Estimated by a model fitted to DFT

Q: What does estimated r2SCAN+rVV10 give for TaIr3 (100) with an InTe (111) overlayer?
A: The W_sep is 2.5 J m⁻².

Q: What does estimated r2SCAN+rVV10 give for the W (110)/α-MoB-structured MoB (112) interface (remark: this method has passed no lab check, and failed one on pairs that react)?
A: The W_sep is 5.2 J m⁻².

Q: What does estimated r2SCAN+rVV10 give for NbSi2 (10-10) with a SrTl (110) overlayer?
A: The W_sep is 1.9 J m⁻².

Task: estimate the estimated r2SCAN+rVV10 result for ZrRh3 (100) with a ZrPtGe (001) overlayer.
Answer: W_sep 4.4 J m⁻²

Task: estimate the estimated r2SCAN+rVV10 result for NiSi (111) with an YbHg (110) overlayer.
Answer: W_sep 2.6 J m⁻²

Task: estimate the estimated r2SCAN+rVV10 result for BaHI (001) with a WO3 (001) overlayer.
Answer: W_sep 0.2 J m⁻²

Task: estimate the estimated r2SCAN+rVV10 result for P4/mmm MnGa(001) on Fd-3m LaPt2(111).
Answer: W_sep 2.9 J m⁻²

Task: estimate the estimated r2SCAN+rVV10 result for the Al3Sc (111)/wurtzite-structured ZnO (10−10) interface (remark: this method failed a lab check: a work of adhesion's change between two substrates).
Answer: W_sep 2 J m⁻²

Task: estimate the estimated r2SCAN+rVV10 result for the Be (0001)/BN (0001) (layered boron nitride type) interface (remark: this method failed its lab check).
Answer: W_sep 0.3 J m⁻²

Q: What does estimated r2SCAN+rVV10 give for the Na (110)/N-terminated δ-MoN-structured MoN (11−20) interface (remark: this method has passed no lab check, and failed one on pairs that react)?
A: The W_sep is 1.5 J m⁻².

Task: estimate the estimated r2SCAN+rVV10 result for TeO3 (01-12) with a MgI2 (0001) overlayer.
Answer: W_sep 0.3 J m⁻²

Q: What does estimated r2SCAN+rVV10 give for tetragonal YSi2 (103) with a δ-NbN (100) overlayer?
A: The W_sep is 1.3 J m⁻².

Task: estimate the estimated r2SCAN+rVV10 result for NbGa3 (101) with a hexagonal La (0001) overlayer.
Answer: W_sep 3 J m⁻²

Task: estimate the estimated r2SCAN+rVV10 result for Fm-3m ZrN(100) on Cmcm TiSi2(001).
Answer: W_sep 2 J m⁻²

Task: estimate the estimated r2SCAN+rVV10 result for the CuZn (110)/B-terminated CuAl2-structured Mo2B (001) interface (remark: this method has passed no lab check, and failed one on pairs that react).
Answer: W_sep 3.2 J m⁻²

Q: What does estimated r2SCAN+rVV10 give for BAs (110) with a RbO (001) overlayer?
A: The W_sep is 0.4 J m⁻².